Machine-learning estimates, not calculations

Task: estimate the ML-r²SCAN+rVV10 result for P63/mmc Os(0001) on P-6m2 WN(10-10).
Answer: work of separation 3.15 J/m²

Task: estimate the ML-r²SCAN+rVV10 result for tetragonal BaWO<sub>4</sub>(001) on top of tetragonal PrOCl(001).
Answer: work of separation 0.83 J/m²

Q: What does ML-r²SCAN+rVV10 give for inverse perovskite Ti<sub>3</sub>InN(100) on top of hexagonal AgCoO<sub>2</sub>(10-10) (remark: this method failed a lab check: work of separation)?
A: The work of separation is 3.39 J/m².

Q: What does ML-r²SCAN+rVV10 give for MAX-phase Zr<sub>2</sub>InN(0001) on top of tetragonal RbN<sub>3</sub>(112) (remark: this method failed a lab check: work of separation)?
A: The work of separation is 0.85 J/m².

Task: estimate the ML-r²SCAN+rVV10 result for L12-ordered CuAu<sub>3</sub>(100) on top of rhombohedral Al<sub>2</sub>O<sub>3</sub>(0001) (remark: this method failed a lab check: work of separation).
Answer: work of separation 1.17 J/m²

Q: What does ML-r²SCAN+rVV10 give for tetragonal Ga<sub>2</sub>Te<sub>5</sub>(101) on top of orthorhombic KO(010)?
A: The work of separation is 0.46 J/m².

Q: What does ML-r²SCAN+rVV10 give for C(110) (diamond structure) covered by Sb(0001) (remark: this method failed its lab check)?
A: The work of separation is 1.81 J/m².

Task: estimate the ML-r²SCAN+rVV10 result for tetragonal ZrSiS(001) on top of fcc Cu(111).
Answer: work of separation 1.29 J/m²

Task: estimate the ML-r²SCAN+rVV10 result for cubic SrSe(100) on top of hexagonal GaN(10-10).
Answer: work of separation 0.75 J/m²

Task: estimate the ML-r²SCAN+rVV10 result for cubic Mg<sub>2</sub>Sn(110) on top of scheelite-type CaWO<sub>4</sub>(101).
Answer: work of separation 0.78 J/m²

Task: estimate the ML-r²SCAN+rVV10 result for full-Heusler Co<sub>2</sub>FeAl(100) on top of body-centered cubic W(110).
Answer: work of separation 5.18 J/m²

Task: estimate the ML-r²SCAN+rVV10 result for tetragonal Ti<sub>5</sub>Te<sub>4</sub>(100) on top of tetragonal Ni<sub>2</sub>B(110).
Answer: work of separation 1.66 J/m²

Task: estimate the ML-r²SCAN+rVV10 result for V3S(110) [I-42m] deposited on Tl2PtCl6(100) [Fm-3m] (remark: this method failed a lab check: work of separation).
Answer: work of separation 0.95 J/m²

Task: estimate the ML-r²SCAN+rVV10 result for I4/mmm In(101) on I4/mcm KInTe2(100) (remark: this method failed a lab check: work of separation).
Answer: work of separation 0.36 J/m²

Task: estimate the ML-r²SCAN+rVV10 result for Pnma Nb2C(201) on P-3m1 MgBe2N2(0001) (remark: this method failed a lab check: work of separation).
Answer: work of separation 2 J/m²

Q: What does ML-r²SCAN+rVV10 give for CaSnO<sub>3</sub>(001) (orthorhombic perovskite structure) covered by Ti(0001) (remark: this method failed a lab check: a work of adhesion's change between two substrates)?
A: The work of separation is 5.03 J/m².

Task: estimate the ML-r²SCAN+rVV10 result for body-centered cubic W(100) on top of tetragonal TaP(001).
Answer: work of separation 5.01 J/m²

Task: estimate the ML-r²SCAN+rVV10 result for TiSi<sub>2</sub>(010) [Cmcm] on top of monoclinic MgV<sub>2</sub>O<sub>6</sub>(10-1) (remark: this method failed a lab check: work of separation).
Answer: work of separation 2.02 J/m²

Task: estimate the ML-r²SCAN+rVV10 result for orthorhombic BaPd(010) on top of sillenite-type Bi<sub>12</sub>SiO<sub>20</sub>(100) (remark: this method failed a lab check: work of separation).
Answer: work of separation 1.28 J/m²

Task: estimate the ML-r²SCAN+rVV10 result for ScN(001) (rock salt structure) covered by Cr(110) (remark: this method failed its lab check).
Answer: work of separation 2.04 J/m²

Task: estimate the ML-r²SCAN+rVV10 result for Fm-3m Rh2P(111) on P-3m1 CaI2(0001) (remark: this method failed a lab check: work of separation).
Answer: work of separation 0.4 J/m²

Q: What does ML-r²SCAN+rVV10 give for hexagonal AlB<sub>2</sub>(0001) on top of trigonal Ag<sub>2</sub>F(01-11)?
A: The work of separation is 2.31 J/m².

Q: What does ML-r²SCAN+rVV10 give for cubic RuAl(111) on top of cubic FeCo(110)?
A: The work of separation is 4.15 J/m².

Task: estimate the ML-r²SCAN+rVV10 result for Fm-3m Ni(111) on C2/m NbAs2(001).
Answer: work of separation 3.69 J/m²